# ML estimates for materials that may not exist

According to ML-r²SCAN, CdNi₂O₃ (001) in Cmc2₁ has an ionization potential of 4.97 eV.